Output of a DFT surrogate for real and hypothetical materials (not first-principles results):

LiNbO2F2 [P21/c] by ML-r2SCAN meta-GGA -> maximum phonon frequency 922 cm-1
CsRb<sub>2</sub>Bi<sub>2</sub>IF<sub>16</sub> [R-3, rhombohedral] by ML-r2SCAN meta-GGA -> maximum phonon frequency 602 cm-1
yttrium chromium sulfide (YCrS<sub>3</sub>) [Pnma, orthorhombic] by ML-r2SCAN meta-GGA -> maximum phonon frequency 384 cm-1
BaY<sub>2</sub>Si<sub>2</sub>O<sub>7</sub>F<sub>2</sub> [P-1, triclinic] by ML-r2SCAN meta-GGA -> maximum phonon frequency 1059 cm-1
thallium mercury telluride (Tl<sub>2</sub>Hg<sub>3</sub>Te<sub>4</sub>) [C2/c, monoclinic] by ML-r2SCAN meta-GGA -> maximum phonon frequency 169 cm-1
strontium magnesium selenide (Sr<sub>2</sub>MgSe<sub>3</sub>) [Cmc2<sub>1</sub>, orthorhombic] by ML-r²SCAN+rVV10 -> maximum phonon frequency 327 cm-1
Ta-Nb-Mo-Au compound Ta<sub>6</sub>NbMoAu<sub>4</sub> [Pmm2, orthorhombic] by ML-r2SCAN meta-GGA -> maximum phonon frequency 231 cm-1
Sr<sub>3</sub>Gd<sub>5</sub>Co<sub>5</sub>Cu<sub>2</sub>O<sub>20</sub> [P-42<sub>1</sub>m, tetragonal] by ML-r²SCAN+U -> maximum phonon frequency 730 cm-1
InGaTeO<sub>6</sub> [P-31c, trigonal] by ML-r2SCAN meta-GGA -> maximum phonon frequency 749 cm-1
K<sub>2</sub>Ge(OH)<sub>6</sub> [R-3, rhombohedral] by ML-r2SCAN meta-GGA -> maximum phonon frequency 3685 cm-1
yttrium scandium oxide (Y<sub>3</sub>ScO<sub>6</sub>) [Cmc2<sub>1</sub>, orthorhombic] by ML-r2SCAN meta-GGA -> maximum phonon frequency 689 cm-1
manganese chromium selenide (MnCr<sub>2</sub>Se<sub>4</sub>) [C2/m, monoclinic] by ML-r2SCAN meta-GGA -> maximum phonon frequency 291 cm-1
magnesium indium telluride (Mg<sub>2</sub>In<sub>2</sub>Te<sub>5</sub>) [P-3m1, trigonal] by ML-r²SCAN+rVV10 -> maximum phonon frequency 266 cm-1
Mg-Pd-Ga compound MgPdGa [P-62m, hexagonal] by ML-r2SCAN meta-GGA -> maximum phonon frequency 276 cm-1
Cs4Na6Al5F25 [Immm] by ML-r2SCAN meta-GGA -> maximum phonon frequency 707 cm-1
vanadium pentoxide [Pbam, orthorhombic] by ML-r2SCAN meta-GGA -> maximum phonon frequency 1084 cm-1